Calculated results with some random noise added

Compound & Space group & System & Functional & Remark & Result \\
\hline
polar orthorhombic HfO2 & - & Ta substituting for Hf with one Mg atom in place of a host Hf atom as its nearest neighbour & approximate HSE06 & the host may rearrange around Mg_Hf–Ta_Hf(+1) & +1/-1 level, VBM-referenced 1.48 eV \\
α-quartz SiO2 & - & first-neighbour pair formed by Zr substituting for Si and S occupying one O site & approximate HSE06 & - & transition level above valence band (0/-1) 7 eV \\
α-Al2O3 & - & complex of substitutional Ca on the Al sublattice and a N atom occupying an O site & approximate HSE06 & the host may rearrange around Ca_Al–N_O(+2) & transition level above valence band (+2/0) 2.3 eV \\
m-ZrO2 & - & complex of substitutional Ca on the Zr sublattice and a Ta atom occupying a Zr site & approximate HSE06 & the host may rearrange around Ca_Zr–Ta_Zr(+1) & transition level above valence band (+1/-1) 1.05 eV \\
zinc-blende GaAs & - & O on As's site next to O on As's site & approximate HSE06 & the host may rearrange around O_As–O_As(0) & +2/0 level, VBM-referenced 0.39 eV \\
Hf0.5Zr0.5O2 in hafnia's polar orthorhombic form, with Hf and Zr in alternate (001) planes & - & Ta_Hf-O_i pair & approximate HSE06 & the host may rearrange around Ta_Hf–O_i(-4); some electrons of Ta_Hf–O_i(-4) may be the host's own; the host may rearrange around Ta_Hf–O_i(-7); Ta_Hf–O_i(-7) may not be converged; some electrons of Ta_Hf–O_i(-7) may be the host's own & ε(-4/-7) above the valence band maximum 5.71 eV \\
c-In2O3 & - & nearest-neighbour pair of a single W atom replacing In and one C atom in place of a host O atom & approximate HSE06 & C_O–W_In(+6) has rearranged away from the named sites; the host may rearrange around C_O–W_In(+6); C_O–W_In(+6) may not be converged; C_O–W_In(+5) has rearranged away from the named sites; the host may rearrange around C_O–W_In(+5); C_O–W_In(+5) may not be converged; a level of C_O–W_In may be missing & +6/+5 ionization level above the VBM 1.06 eV \\
wurtzite AlN & P63mc & Be_Al-C_N pair & approximate HSE06 & - & 0/-1 thermodynamic level (from VBM) 1.23 eV \\